Estimated by a model fitted to DFT

With surrogate r2SCAN+rVV10, we obtain for hexagonal Mg(101̄1) on an orthorhombic NiSi(111) substrate a work of separation of 3 J/m2.
Calculations on Pm-3n Mo3Si(111) on P63/mmc Ru(0001) with surrogate r2SCAN+rVV10 yield a work of separation of 5 J/m2.
Calculations on tetragonal Mo₃B₂(110) on a rhombohedral LaCuO₃(112̄0) substrate with surrogate r2SCAN+rVV10 yield a work of separation of 5.2 J/m2.
Calculations on β-Mo₂N(100) on a tetragonal AgLaOS(001) substrate with surrogate r2SCAN+rVV10 (remark: this method failed a lab check: work of separation) yield a work of separation of 1.8 J/m2.
Calculations on Pnma ZrPtGe(001) on Pnnm InS(010) with surrogate r2SCAN+rVV10 (remark: this method failed a lab check: work of separation) yield a work of separation of 1.9 J/m2.
With surrogate r2SCAN+rVV10, we obtain for tetragonal VNi₃(101) on a tetragonal YB₄(100) substrate a work of separation of 3.7 J/m2.
With surrogate r2SCAN+rVV10, we obtain for zinc-blende BeTe(100) on a cubic NaCl(100) substrate a work of separation of 0.5 J/m2.
Calculations on the interface between La(111) and V₂C(110) with surrogate r2SCAN+rVV10 (remark: this method has passed no lab check, and failed one on pairs that react) yield a work of separation of 3 J/m2.
Calculations on TiN(001) on Nb-ended Nb2AlC(0001) (211 MAX structure) with surrogate r2SCAN+rVV10 (remark: this method has passed no lab check, and failed one on pairs that react) yield a work of separation of 3 J/m2.
With surrogate r2SCAN+rVV10, we obtain for β-WP₂(010) on a cubic MgPd(110) substrate a work of separation of 1.9 J/m2.
Calculations on Fd-3m YNi2(100) on Pbcn CaNb2O6(010) with surrogate r2SCAN+rVV10 (remark: this method failed a lab check: work of separation) yield a work of separation of 2 J/m2.
Calculations on fcc Au(100) on a monoclinic Sr₂Ru₃O₁₀(101̄) substrate with surrogate r2SCAN+rVV10 yield a work of separation of 1.1 J/m2.
With surrogate r2SCAN+rVV10, we obtain for hexagonal SrPd₅(101̄0) on an orthorhombic Cu₃Sn(001) substrate a work of separation of 3.1 J/m2.
Calculations on orthorhombic LaRh(111) on a tetragonal CoPt(100) substrate with surrogate r2SCAN+rVV10 yield a work of separation of 3.5 J/m2.
With surrogate r2SCAN+rVV10, we obtain for the interface between Pt(111) and HfGeO₄(112) (remark: this method failed a lab check: a work of adhesion's change between two substrates) a work of separation of 1.5 J/m2.
Calculations on β′-TaRu(101) on a cubic TiW(110) [bcc (110)] substrate with surrogate r2SCAN+rVV10 yield a work of separation of 5.7 J/m2.
Calculations on trigonal Sb₂Te(0001) on a tetragonal CuAl₂(110) substrate with surrogate r2SCAN+rVV10 yield a work of separation of 0.8 J/m2.
Calculations on hexagonal Zr(101̄1) on an ilmenite-type CaSnO₃(011̄2) substrate with surrogate r2SCAN+rVV10 (remark: this method failed a lab check: work of separation) yield a work of separation of 3.1 J/m2.
With surrogate r2SCAN+rVV10, we obtain for tetragonal CoSn₂(110) on a bcc Mo(110) substrate a work of separation of 3.4 J/m2.
With surrogate r2SCAN+rVV10, we obtain for Cmcm SrSn(010) on P4/mmm PdHg(101) a work of separation of 1.3 J/m2.
With surrogate r2SCAN+rVV10, we obtain for Pca21 ZrO2(100) on Ibam Ba2ZnBi2(010) a work of separation of 0.8 J/m2.
Calculations on Fm-3m Co2FeAl(100) on Fm-3m Ir(111) with surrogate r2SCAN+rVV10 yield a work of separation of 5.1 J/m2.
With surrogate r2SCAN+rVV10, we obtain for orthorhombic Co₂Si(001) on an orthorhombic Si₂N₂O(100) substrate (remark: this method failed a lab check: work of separation) a work of separation of 2.6 J/m2.
With surrogate r2SCAN+rVV10, we obtain for Pm-3m ScPd3(110) on P4/mmm NbIr(101) a work of separation of 3.7 J/m2.